Estimates for ideal, clean interfaces

## interface between Fe(110) and MgB2(10−11) (aluminium diboride structure)
ML-predicted r2SCAN+rVV10 results
remark: this method has passed no lab check, and failed one on pairs that react
separation work: 4.01 J m-2

## Pt3Sn(111) on Si-ended RuSi(111) (caesium chloride structure)
ML-predicted r2SCAN+rVV10 results
remark: this method has passed no lab check, and failed one on pairs that react
separation work: 3.26 J m-2

## Fd-3m CoAl2O4(110)/R-3m KPrO2(10-14) interface
ML-predicted r2SCAN+rVV10 results
ideal work of separation (W_sep): 1.16 J m-2

## P4/mbm Ta3B2(111)/Cmcm Nb2B3(010) interface
ML-predicted r2SCAN+rVV10 results
ideal work of separation (W_sep): 4.65 J m-2